Values estimated by a neural network for known or invented materials

At the ML-r2SCAN level, La8Y2Ag (space group No. 12) shows a ħω_p of 2.30 eV.
According to ML-r2SCAN, RhPtCuGa (space group No. 216) has a ħω_p of 5.36 eV.
At the ML-r2SCAN level, RhSeZn4 (space group No. 141) shows a ħω_p of 4.62 eV.
According to ML-r2SCAN, Pb5Rh4Au (space group No. 123) has a ħω_p of 4.18 eV.
At the ML-r2SCAN+rVV10 level, IrZnGa (space group No. 15) shows a ħω_p of 4.28 eV.
According to ML-r2SCAN, Sr12Au6N (space group No. 148) has a Drude plasma frequency calculated with r2SCAN of 1.76 eV.
At the ML-r2SCAN level, Mn6CoNi (space group No. 123) shows a ħω_p of 3.44 eV.
According to ML-r2SCAN, Ti5Ga2O3 (space group No. 166) has a ħω_p of 2.70 eV.
At the ML-r2SCAN level, YRh6Au5 (space group No. 71) shows a ħω_p of 3.44 eV.
According to ML-r2SCAN, Tb6AgRu (space group No. 139) has a ħω_p of 2.43 eV.
At the ML-r2SCAN level, La9Co2Sn3 (space group No. 164) shows a ħω_p of 2.52 eV.
At the ML-r2SCAN level, BaCa2Ti6Cu2Ir (space group Cmcm) shows a ħω_p of 2.04 eV.
According to ML-r2SCAN, MnSn6Zn5 (space group No. 10) has a ħω_p of 5.44 eV.
At the ML-r2SCAN level, La3Mg3Pt8 (space group No. 71) shows a ħω_p of 3.12 eV.
At the ML-r2SCAN level, Pt4ZnB2 (space group No. 164) shows a ħω_p of 5.16 eV.
According to ML-r2SCAN, from the Fermi surface, LiF2Se4 (space group Fd-3m) has a mean intraband plasma frequency of 2.84 eV.
At the ML-r2SCAN level, TlCo2S2 (space group No. 139) shows a ħω_p of 2.13 eV.
At the ML-r2SCAN level, Y2SiAlC (space group No. 123) shows a ħω_p of 4.08 eV.
According to ML-r2SCAN, Ca4Au3Ge (space group R-3m) has a ħω_p of 4.57 eV.
According to ML-r2SCAN, Fe3ZnAl4 (space group No. 160) has a ħω_p of 2.28 eV.
According to ML-r2SCAN, Sc8Si9P3Pt4 (space group No. 129) has a ħω_p of 3.13 eV.
According to ML-r2SCAN+rVV10, Y4Tb2Li (space group No. 166) has a ħω_p of 1.99 eV.
According to ML-r2SCAN+rVV10, Dy4BTe2S (space group No. 10) has a ħω_p of 3.16 eV.
At the ML-r2SCAN level, Sc2VGaRu4 (space group No. 25) shows a ħω_p of 3.99 eV.
According to ML-r2SCAN, Ni11CuSn2Te4 (space group No. 1) has a ħω_p of 2.57 eV.
According to ML-r2SCAN, Ca2YbAs3Pd3 (space group No. 8) has a ħω_p of 2.75 eV.
According to ML-r2SCAN, Mn5Zn5Pd11Au11 (space group Pm) has a ħω_p of 4.15 eV.
At the ML-r2SCAN level, HfTiCu2 (space group Pmmn) shows a ħω_p of 3.09 eV.
At the ML-r2SCAN level, CrCo2Rh9 (space group No. 12) shows a ħω_p of 4.44 eV.
At the ML-r2SCAN level, Ca2Ti4GaSb3 (space group No. 115) shows a ħω_p of 1.86 eV.
At the ML-r2SCAN level, ScPt2Zn3 (space group No. 191) shows a ħω_p of 5.56 eV.
According to ML-r2SCAN, Sr6In6NiAg (space group No. 139) has a ħω_p of 2.84 eV.